Calculated results with some random noise added

- β-gallium(III) oxide (space group C2/m), complex formed by Be at the Ga position and H in an interstitial position (Be_Ga–Hᵢ): approximate HSE06 binding energy of the complex for Fermi level at the host's own trapped hole's level (energy released on pairing) 0.46 eV
- 4H-silicon carbide, complex formed by As at the Si position and vanadium at the Si position: approximate HSE06 binding energy of the complex for E_F at the VBM (energy released on pairing) -0.63 eV
- zinc-blende GaAs (space group F-43m), Se on As's site next to a vacancy of Ga: approximate HSE06 (remark: v_Ga can rearrange into a lower defect) binding energy of the complex for neutral defects (energy released on pairing) 2.14 eV
- monoclinic HfO2 (space group P21/c), In on Hf's site next to Si on Hf's site: approximate HSE06 (remark: the host may rearrange around In_Hf–Si_Hf(+1)) binding energy of the complex for (In_Hf–Si_Hf) (q = +1) formed from In_Hf (q = 0) + Si_Hf (q = +1) (energy released on pairing) 0.46 eV
- α-aluminum oxide (space group R-3c), complex formed by Ga at the Al position and H in an interstitial position (Ga_Al–Hᵢ): approximate HSE06 binding energy of the complex for E_F at midgap (energy released on pairing) 0.28 eV